Machine-learning estimates, not calculations

When Pnma Sr3SiO(100) on R-3c GaF3(10-14) is calculated with ML-estimated r2SCAN+rVV10, the W_sep is 1.75 J/m^2.
When orthorhombic Nb3B4 (001) on top of cubic Ta3Al2C (100) is calculated with ML-estimated r2SCAN+rVV10, the W_sep is 5.26 J/m^2.
When Fd-3m YPt2(110) on Pnma YFeO3(100) is calculated with ML-estimated r2SCAN+rVV10 (remark: this method failed a lab check: work of separation), the W_sep is 2.86 J/m^2.
When cubic BaMoO3 (100) on top of cubic CuCl (110) is calculated with ML-estimated r2SCAN+rVV10 (remark: this method failed a lab check: work of separation), the W_sep is 0.84 J/m^2.
We ran ML-estimated r2SCAN+rVV10 on tetragonal NbAs (001) on top of tetragonal Ta2B (101) and found that its W_sep is 4.47 J/m^2.
We ran ML-estimated r2SCAN+rVV10 on tetragonal WSi2 (001) on top of orthorhombic PtSi (100) and found that its W_sep is 3.38 J/m^2.
We ran ML-estimated r2SCAN+rVV10 on cubic V3Sb (100) on top of antifluorite K2Te (111) (remark: this method failed a lab check: work of separation) and found that its W_sep is 0.76 J/m^2.
When tetragonal WB (001) on top of orthorhombic Ni3B (010) is calculated with ML-estimated r2SCAN+rVV10, the W_sep is 5.51 J/m^2.
When P-4m2 AlInAs2(100) [zincblende (110)] on R-3c IrF3(10-14) is calculated with ML-estimated r2SCAN+rVV10, the W_sep is 2.71 J/m^2.
When orthorhombic Rb2Se3 (010) on top of orthorhombic SrSnO3 (010) is calculated with ML-estimated r2SCAN+rVV10, the W_sep is 0.88 J/m^2.
When delafossite PtCoO2 (0001) on top of perovskite LaRhO3 (110) is calculated with ML-estimated r2SCAN+rVV10 (remark: this method failed a lab check: work of separation), the W_sep is 3.12 J/m^2.
When hexagonal NdGa2 (0001) on top of tetragonal CuBSe2 (110) is calculated with ML-estimated r2SCAN+rVV10 (remark: this method failed a lab check: work of separation), the W_sep is 1.83 J/m^2.
When L12 VRh3 (110) on top of monoclinic BiO2 (100) is calculated with ML-estimated r2SCAN+rVV10 (remark: this method failed a lab check: work of separation), the W_sep is 3.99 J/m^2.
When cubic Laves phase PrPt2 (100) on top of hexagonal Zr (0001) is calculated with ML-estimated r2SCAN+rVV10, the W_sep is 3.8 J/m^2.
When Al3Sc(111) on ZrSiO4(101) (zircon structure) is calculated with ML-estimated r2SCAN+rVV10 (remark: this method failed a lab check: a work of adhesion's change between two substrates), the W_sep is 1.29 J/m^2.
When Pm-3m MgPd(100) on R-3m MoB2(10-14) is calculated with ML-estimated r2SCAN+rVV10, the W_sep is 3.11 J/m^2.
When F-43m GaP(100) on F-43m AlAs(100) is calculated with ML-estimated r2SCAN+rVV10, the W_sep is 2.3 J/m^2.
When C15 HfMo2 (100) on top of hexagonal Ho (10-10) is calculated with ML-estimated r2SCAN+rVV10, the W_sep is 3.62 J/m^2.
When orthorhombic YGe (111) on top of trigonal TiS2 (0001) is calculated with ML-estimated r2SCAN+rVV10 (remark: this method failed a lab check: work of separation), the W_sep is 1.31 J/m^2.
We ran ML-estimated r2SCAN+rVV10 on hexagonal Hf (10-10) on top of γ-AgI (110) (remark: this method failed a lab check: work of separation) and found that its W_sep is 1.7 J/m^2.
We ran ML-estimated r2SCAN+rVV10 on fluorite-type PtIn2 (111) on top of tetragonal Pd4Se (001) and found that its W_sep is 3.07 J/m^2.
We ran ML-estimated r2SCAN+rVV10 on β-Mo2N (100) on top of tetragonal Pb2ZrTiO6 (110) [perovskite (100)] (remark: this method failed a lab check: work of separation) and found that its W_sep is 2.68 J/m^2.
When tetragonal MnPd (101) on top of cubic RbBr (110) is calculated with ML-estimated r2SCAN+rVV10 (remark: this method failed a lab check: work of separation), the W_sep is 0.66 J/m^2.
When I-42d CdSnAs2(101) on F-43m GaN(110) is calculated with ML-estimated r2SCAN+rVV10, the W_sep is 0.73 J/m^2.